Surrogate-model predictions

We ran ML-HSE06 hybrid DFT on a pair made of a B-for-Zr substitution and a Nb-for-Zr substitution in monoclinic zirconia [P2₁/c] (remark: shallow levels aren't counted) and found that its ε(-/2-) − Ev is 4.54 eV. We ran ML-HSE06 hybrid DFT on P on O's site next to interstitial Cu in alpha-Al2O3 [R-3c] (remark: shallow levels aren't counted) and found that its ε(7+/5+) − Ev is 0.15 eV. When a pair made of a Ti-for-La substitution and a Zr-for-Al substitution in rhombohedral perovskite lanthanum aluminate is calculated with ML-estimated HSE06 hybrid DFT (remark: shallow levels aren't counted), the ε(2+/+) − Ev is 3.05 eV. When a pair made of a Be-for-B substitution and an Y-for-B substitution in h-boron nitride is calculated with ML-predicted HSE06 hybrid DFT (remark: shallow levels aren't counted), the ε(+/0) − Ev is 0.6 eV. We ran ML-predicted HSE06 hybrid DFT on a pair made of a Te-for-As substitution and vanadium at an interstitial site in ZB gallium arsenide (remark: shallow levels aren't counted) and found that its ε(2+/+) − Ev is 0.82 eV. When a pair made of a Ca-for-Mo substitution and a P-for-Mo substitution in 2H-molybdenum disulfide [P6₃/mmc] is calculated with surrogate HSE06 hybrid DFT (remark: shallow levels aren't counted), the ε(2-/3-) − Ev is 1.31 eV. When a pair made of a Cd-for-Ga substitution and a N self-interstitial in wurtzite gallium nitride [P6₃mc] is calculated with ML-predicted HSE06 hybrid DFT (remark: shallow levels aren't counted), the ε(+/0) − Ev is 0.96 eV. When interstitial Ga next to interstitial Ga in beta-Ga2O3 [C2/m] is calculated with ML-HSE06 hybrid DFT (remark: shallow levels aren't counted), the ε(4+/2+) − Ev is 3.08 eV. We ran surrogate HSE06 hybrid DFT on a pair made of a Sc-for-Ga substitution and an O vacancy in IGZO [P2/m] (ordered alloy phase) (remark: shallow levels aren't counted) and found that its ε(2+/0) − Ev is 2.56 eV. When a pair made of an In-for-Si substitution and a Mg-for-Si substitution in sinoite (disilicon dinitride oxide) is calculated with ML-HSE06 hybrid DFT (remark: shallow levels aren't counted), the ε(2-/3-) − Ev is 3.18 eV. When a pair made of a Mn-for-Hf substitution and a Zr vacancy in ordered Hf₀.₅Zr₀.₅O₂ [Pc] (ordered alloy phase) is calculated with ML-HSE06 hybrid DFT (remark: shallow levels aren't counted), the ε(6-/7-) − Ev is 5.29 eV. We ran ML-estimated HSE06 hybrid DFT on a pair made of a Cl-for-O substitution and vanadium at an interstitial site in rocksalt magnesium oxide (remark: shallow levels aren't counted) and found that its ε(+/0) − Ev is 6.28 eV. When a pair made of a C-for-N substitution and a Zn-for-Al substitution in 2H-aluminum nitride is calculated with ML-HSE06 hybrid DFT (remark: shallow levels aren't counted), the ε(3+/2+) − Ev is 0.95 eV. When Br on O's site next to Sc on Hf's site in monoclinic HfO2 [P21/c] is calculated with estimated HSE06 hybrid DFT (remark: shallow levels aren't counted), the ε(2+/0) − Ev is 1.13 eV. When Ti on Si's site next to Y on Si's site in beta-Si3N4 [P63/m] is calculated with estimated HSE06 hybrid DFT (remark: shallow levels aren't counted), the ε(0/-) − Ev is 0.92 eV. We ran estimated HSE06 hybrid DFT on a pair made of an As-for-Si substitution and Be at an interstitial site in 4H-silicon carbide [P6₃mc] (remark: shallow levels aren't counted) and found that its ε(3+/+) − Ev is 1.32 eV.